The numbers that follow are not calculations or measurements: all are machine-learned estimates of what the specified method would give. Some random noise has been added.

In the surrogate HSE06 description of the SMg2V cluster in silicon (remark: all defects neutral), the total binding energy is about 6.7 eV.
We consider the first-neighbour pair formed by the B interstitial and Na substituting for Zn in ZnSe (F-43m), for which the surrogate HSE06 neutral-state binding energy is 2.5 eV.
At the surrogate HSE06 level, the stepwise interstitial binding energy for the Pd_i defect trapped by a single Sb4V defect in Ge (Fd-3m) (remark: all defects neutral) is 1.7 eV.
Note that the surrogate HSE06 neutral binding energy (referenced to the two isolated neutral defects, positive if pairing is favoured) for a defect pair in Ge (Fd-3m) with substitutional Fe on the Ge site next to interstitial B is 2.72 eV.
The surrogate r2SCAN prediction for the interfacial segregation energy of the Au (fcc)/Si(111) heterointerface hosting interstitial Zr (remark: an idealized interface) is -2.94 eV.
